Estimates, from a fitted model

ML-estimated atomic volume [Å³]:
Fd-3m Na3AgSn2: 27
Gd₂₆In₉Ir₈: 26
CaClO₆Sr₂: 13.7
BaNi2SrSe2F2: 18.9
InCu2O4: 10.6
KAl0.02Ga0.98Cl4: 29
BaO₁₈Rb₄Sb₆: 15.4
CuNaO₁₀RbTi₄: 12.6